ML-HSE06+D3 gives rhombohedral YZn2Bi2 in R-3m, #166 a predicted band gap of 0.0 eV.

ML-HSE06 predicts that Rb4Cu2HgO4 in Pmna has a predicted band gap of 2.9 eV.

ML-HSE06 predicts that monoclinic Sr6IrN in C2/m, #12 has a predicted band gap of 0.0 eV.

ML-HSE06 gives monoclinic Ag2SrTe2 in C2/c, #15 a predicted band gap of 1.7 eV.